Surrogate-model predictions

When the complex formed by an oxygen self-interstitial and substitutional scandium on the silicon site in α-quartz SiO$_2$ (P3$_2$21) is calculated with ML-estimated HSE06, the binding energy (positive if they attract) (between neutral defects) is 1.89 eV.
When the complex formed by substitutional zinc on the cerium site and substitutional lithium on the cerium site in ceria (CeO$_2$) is calculated with surrogate HSE06, the binding energy (positive if they attract) (Li_Ce(0) + Zn_Ce(-1) → Li_Ce–Zn_Ce(-1)) is 1.22 eV.
We ran surrogate HSE06 on the complex formed by antisite oxygen on the lanthanum sublattice and substitutional aluminum on the lanthanum site in hexagonal La$_2$O$_3$ (P$\bar{3}$m1) and found that its binding energy (positive if they attract) (Al_La(0) + O_La(+2) → Al_La–O_La(+2)) is 0.69 eV.
When the complex formed by substitutional tin on the zinc site and substitutional scandium on the zinc site in ZnSe is calculated with ML-estimated HSE06, the binding energy (positive if they attract) (Sc_Zn(+1) + Sn_Zn(0) → Sc_Zn–Sn_Zn(+1)) is 0.21 eV.
We ran surrogate HSE06 on the complex formed by interstitial nitrogen and interstitial lithium in cubic BAs and found that its binding energy (positive if they attract) (Fermi level at the valence band's top) is 0.45 eV.
When the complex formed by substitutional strontium on the zirconium site and substitutional boron on the zirconium site in HfZrO$_4$ (Pc) (ordered mixed crystal) is calculated with estimated HSE06, the binding energy (positive if they attract) (B_Zr(-1) + Sr_Zr(-2) → B_Zr–Sr_Zr(-3)) is 0.51 eV.
We ran ML-predicted HSE06 on the complex formed by an oxygen monovacancy and substitutional beryllium on the scandium site in C-type Sc$_2$O$_3$ and found that its binding energy (positive if they attract) (Be_Sc(-1) + v_O(+2) → Be_Sc–v_O(+1)) is 1.66 eV.
When Ga on Zn's site next to interstitial F in zinc-blende ZnS (F-43m) is calculated with ML-HSE06, the binding energy (positive if they attract) (Fermi level at the conduction band's bottom) is 0.11 eV.